# Values estimated by a neural network for materials that may not exist (not simulated directly)

## amorphous Ge23As15Se62
ML-r2SCAN results
remark: a learned potential made the glass
total dielectric constant (electronic + ionic): 9.0

## monoclinic AgAlTeSe [#9], Dy dopant on an Ag site
ML-r2SCAN with HSE06 band edges results
remark: further charges may be stable; 4f levels left out
(0/−) CTL above the VBM: 2.12 eV